Estimated by a model fitted to DFT

estimated HSE06 run on monoclinic ZrO2, Ag substituting for Zr as a nearest neighbour of C occupying one O site finished: binding energy, neutral complex from neutral partners = 7.56 eV
ML-predicted HSE06 run on alpha-GaN, Mo substituting for Ga in the first coordination shell of a single F interstitial finished: pair binding energy (Mo_Ga(+3) + F_i(-1) → Mo_Ga–F_i(+2)) = 1.68 eV